{"compound": "TiCu2Al/silicon(110) stack, with segregated Sn", "method": "ML-r2SCAN with HSE06 band edges", "remark": "this method failed a lab check", "electron barrier [eV]": 0.34}
{"compound": "ScGe3N5", "space_group": "Pbca", "system": "(210) surface", "method": "ML-r²SCAN", "ionization potential [eV]": 5.39}
{"compound": "Sc2Nb4Zn intermetallic", "space_group": "I4/mmm, tetragonal", "method": "ML-r²SCAN", "bulk modulus [GPa]": 112}
{"compound": "cubic tantalum nitride (100)/potassium bromide (100) interface", "method": "ML-r2SCAN+rVV10 with HSE06 band edges", "remark": "this method failed a lab check", "electron barrier [eV]": 0.85}
{"compound": "amorphous 45.4SnO2-22.7In2O3-19.6WO3-12.3ZrO2 (mol%)", "method": "ML-r²SCAN", "remark": "a learned potential made the glass", "static dielectric constant": 16.0}
{"compound": "Ce(111) on WSi2(110) (molybdenum disilicide structure)", "method": "ML-r2SCAN+rVV10", "remark": "this method failed a lab check", "work of separation [J/m²]": 3.36}
{"compound": "strontium tin oxide (Sr2SnO4)", "space_group": "Cmce, orthorhombic", "system": "tin-site silver", "method": "ML-HSE", "remark": "further charges may be stable", "transition level above valence band (0/-1) [eV]": 1.39}
{"compound": "ZrW2(111)/sodium fluoride (100) interface, fit 2", "method": "ML-r2SCAN+rVV10 with HSE06 band edges", "remark": "this method failed a lab check", "electron barrier [eV]": 2.17}
{"compound": "Be1 Ge1 Se4 Zn2", "space_group": "I-4, tetragonal", "method": "ML-r2SCAN+rVV10", "shear modulus [GPa]": 25.9}
{"compound": "C14H8N6O2", "space_group": "P-1, triclinic", "method": "ML-HSE", "estimated band gap [eV]": 3.16}
{"compound": "barium cadmium telluride (BaCdTe2)", "space_group": "P4/mnc, tetragonal", "system": "tellurium-on-cadmium antisite", "method": "ML-r2SCAN+rVV10 with HSE06 band edges", "remark": "further charges may be stable", "transition level above valence band (+1/0) [eV]": 0.46}
{"compound": "junction between β-Al0.5In0.25Ga1.25O3 and β-In0.5Al1.5O3 on β-Al1.5Ga0.5O3(010)", "method": "an ML model of a dielectric-dependent hybrid + SOC", "remark": "this method failed a lab check", "electron barrier from the first layer into the second [eV]": 0.57}
{"compound": "Co3 O12 P3 Sr1", "space_group": "Imma, orthorhombic", "method": "ML-r2SCAN+U", "electron effective mass [m_e]": 6.6}
{"compound": "lanthanum oxyorthosilicate (010) on top of tungsten diselenide (0001)", "method": "ML-r2SCAN+rVV10 with HSE06 band edges", "valence offset (film less substrate) [eV]": -1.83}
{"compound": "Sr8BeZn7S16", "space_group": "P-1", "method": "ML-HSE", "electronic permittivity": 4.77}
{"compound": "BaSrFe4S8", "space_group": "P-31m", "method": "ML-PBEsol+U", "static dielectric constant": 15.7}
{"compound": "amorphous 50.3SiO2-42.8TeO2-7Ga2O3 (mol%)", "method": "ML-r²SCAN", "remark": "a learned potential made the glass", "static dielectric constant": 9.1}
{"compound": "amorphous Si70Ni17Al13 oxide", "method": "ML-r²SCAN", "remark": "a learned potential made the glass", "static dielectric constant": 4.82}
{"compound": "SrPt3Zn2 intermetallic", "space_group": "P6/mmm, hexagonal", "system": "(11-20) surface", "method": "ML-r²SCAN", "surface energy [J/m2]": 1.43}
{"compound": "zirconium palladium antimonide (Zr2Pd9Sb)", "space_group": "P4/mmm, tetragonal", "system": "(111) surface", "method": "ML-r²SCAN", "surface energy [J/m2]": 1.59}
{"compound": "molybdenum aluminum nitride (Mo2AlN)", "space_group": "Pm, monoclinic", "method": "ML-r²SCAN", "plasma frequency [eV]": 3.88}
{"compound": "molybdenum titanium silicide (Mo2TiSi)", "space_group": "Fm-3m, cubic", "method": "ML-r²SCAN", "mean linear thermal expansion at 300 K [ppm/K]": 7.8}
{"compound": "YZrTiNb3Au", "space_group": "I-42m", "method": "ML-HSE", "estimated band gap [eV]": 0.00}
{"compound": "junction between cadmium selenide and CdS0.4375Se0.1875Te0.375 on ZnTe(001)", "method": "ML-HSE06 + SOC", "remark": "this method failed a lab check", "hole barrier from the first layer into the second [eV]": -0.34}